| compound | theory | remark | result |
|---|---|---|---|
| Al0.75Ga0.25As/Si0.875Sn0.125 on Ge(110) | ML-HSE06+SOC | this method failed a lab check | VBO (Al0.75Ga0.25As relative to Si0.875Sn0.125) -0.56 eV |
| In0.625Ga0.375As/In0.125Al0.875As on GaAs(001) | ML-HSE06+SOC | this method failed a lab check | VBO (In0.625Ga0.375As relative to In0.125Al0.875As) 0.64 eV |
| ZnO/AlxGa1−xN (x = 0.5625) (substrate: ZnO(10−10)) | ML-HSE06+SOC | this method failed a lab check | VBO (ZnO relative to Al0.5625Ga0.4375N) 0.30 eV |
| InxGa1−xP (x = 0.75)/Ge (substrate: InAs0.1875P0.8125(001)) | ML-HSE06+SOC | this method failed a lab check | VBO (In0.75Ga0.25P relative to Ge) -0.94 eV |